Estimates for ideal, clean interfaces

We ran estimated r²SCAN+rVV10 on Pnma SnS(100) on P63/mmc CaIn2P2(10-10) and found that its ideal work of separation (W_sep) is 0.5 J m⁻².
We ran estimated r²SCAN+rVV10 on Bi₂Se₃ (0001) (R-3m) with an YSF (0001) (P6₃/mmc) overlayer and found that its ideal work of separation (W_sep) is 0.3 J m⁻².
When P21212 Pd7Se4(110) on I41/amd Sn(110) is calculated with estimated r²SCAN+rVV10, the ideal work of separation (W_sep) is 2.1 J m⁻².
We ran estimated r²SCAN+rVV10 on Cu₂SnTe₃ (101) (Imm2) with a Ga (100) (Cmce) overlayer and found that its ideal work of separation (W_sep) is 0.9 J m⁻².
When P63/mmc Ti(10-11) on Fm-3m CaF2(111) is calculated with estimated r²SCAN+rVV10 (remark: this method failed a lab check: work of separation), the ideal work of separation (W_sep) is 0.9 J m⁻².
When Pm-3m FeNi3(111) on Fm-3m Pt(111) is calculated with estimated r²SCAN+rVV10, the ideal work of separation (W_sep) is 4.5 J m⁻².
We ran estimated r²SCAN+rVV10 on CuMnAs (001) (P4/nmm) with a LaRh (010) (Cmcm) overlayer and found that its ideal work of separation (W_sep) is 2.4 J m⁻².
We ran estimated r²SCAN+rVV10 on BAs (111)B (F-43m) with a Pb₃O₄ (110) (Pbam) overlayer and found that its ideal work of separation (W_sep) is 1.7 J m⁻².
When YMg (110) (Pm-3m) with a Ni₂Si (100) (Pnma) overlayer is calculated with estimated r²SCAN+rVV10, the ideal work of separation (W_sep) is 3.6 J m⁻².
We ran estimated r²SCAN+rVV10 on FePt (101) (P4/mmm) with a La (111) (Fm-3m) overlayer and found that its ideal work of separation (W_sep) is 3.4 J m⁻².
When Ni₃Sn₄ (100) (C2/m) with a Ta₂AlC (0001) (P6₃/mmc) overlayer is calculated with estimated r²SCAN+rVV10, the ideal work of separation (W_sep) is 4 J m⁻².
When Si (111) (Fd-3m) with a NbGe₂ (0001) (P6₂22) overlayer is calculated with estimated r²SCAN+rVV10 (remark: this method failed a lab check: work of separation), the ideal work of separation (W_sep) is 2.7 J m⁻².
When Ti₃O (0001) (P-31c) with a Cr₃C (010) (Pnma) overlayer is calculated with estimated r²SCAN+rVV10, the ideal work of separation (W_sep) is 5.8 J m⁻².
When GeS (100) (Pnma) with a Mo (100) (Im-3m) overlayer is calculated with estimated r²SCAN+rVV10 (remark: this method failed a lab check: work of separation), the ideal work of separation (W_sep) is 2.7 J m⁻².
We ran estimated r²SCAN+rVV10 on the interface between Pd (001) and N-terminated TaN (0001) (tungsten carbide structure) (remark: this method has passed no lab check, and failed one on pairs that react) and found that its separation work is 2.6 J m⁻².
When the interface between Sc (0001) and N-terminated Ta₂N (−12−11) (ε-Fe2N type) is calculated with estimated r²SCAN+rVV10 (remark: this method has passed no lab check, and failed one on pairs that react), the separation work is 4 J m⁻².
We ran estimated r²SCAN+rVV10 on Au(001) on Sn-ended SrSnO3(010) (orthorhombic perovskite structure) (remark: this method failed a lab check: a work of adhesion's change between two substrates) and found that its separation work is 1.2 J m⁻².
When CoSi₂ (111) (Fm-3m) with a PdSb₂ (110) (Pa-3) overlayer is calculated with estimated r²SCAN+rVV10, the ideal work of separation (W_sep) is 1.9 J m⁻².
When FeSn (10-10) (P6/mmm) with a TiN (100) (Fm-3m) overlayer is calculated with estimated r²SCAN+rVV10, the ideal work of separation (W_sep) is 1.2 J m⁻².
We ran estimated r²SCAN+rVV10 on Se (10-10) (P3₁21) with a BaAgP (0001) (P6₃/mmc) overlayer and found that its ideal work of separation (W_sep) is 1 J m⁻².
We ran estimated r²SCAN+rVV10 on AlInP₂ (100) (P-4m2) [zincblende (110)] with a Pa (101) (I4/mmm) overlayer (remark: this method failed a lab check: work of separation) and found that its ideal work of separation (W_sep) is 2.4 J m⁻².
When Fm-3m CdF2(110) on R-3m Bi2Te2S(0001) is calculated with estimated r²SCAN+rVV10, the ideal work of separation (W_sep) is 0.4 J m⁻².
When Pm-3m TbZn(110) on Pm-3m Ti3AlC(100) is calculated with estimated r²SCAN+rVV10, the ideal work of separation (W_sep) is 2.8 J m⁻².
We ran estimated r²SCAN+rVV10 on C2/m TaAs2(10-1) on Fm-3m Ag(100) and found that its ideal work of separation (W_sep) is 1.6 J m⁻².
We ran estimated r²SCAN+rVV10 on TaO₂ (100) (P4₂/mnm) with a PdAs₂ (111) (Pa-3) overlayer and found that its ideal work of separation (W_sep) is 1.1 J m⁻².
When SrF₂ (111) (Fm-3m) with a Tl₂PtCl₆ (111) (Fm-3m) overlayer is calculated with estimated r²SCAN+rVV10, the ideal work of separation (W_sep) is 0.3 J m⁻².
We ran estimated r²SCAN+rVV10 on YCu₅ (10-10) (P6/mmm) with a ZrSi (111) (Cmcm) overlayer and found that its ideal work of separation (W_sep) is 2.7 J m⁻².
We ran estimated r²SCAN+rVV10 on the interface between Al (111) and Ca-terminated CaSnO₃ (010) (orthorhombic perovskite type) (remark: this method failed a lab check: a work of adhesion's change between two substrates) and found that its separation work is 1.3 J m⁻².
When FeRh (110) (Pm-3m) with a TbTe (100) (Fm-3m) overlayer is calculated with estimated r²SCAN+rVV10, the ideal work of separation (W_sep) is 2 J m⁻².
When Sr₃Ti₂O₇ (001) (I4/mmm) with a LaOF (100) (P4/nmm) overlayer is calculated with estimated r²SCAN+rVV10, the ideal work of separation (W_sep) is 1.3 J m⁻².
We ran estimated r²SCAN+rVV10 on GaN (100) (F-43m) with a CdTe (110) (F-43m) overlayer and found that its ideal work of separation (W_sep) is 1.7 J m⁻².
We ran estimated r²SCAN+rVV10 on SrO (100) (Fm-3m) with a PtIn₂ (110) (Fm-3m) overlayer (remark: this method failed a lab check: work of separation) and found that its ideal work of separation (W_sep) is 0.7 J m⁻².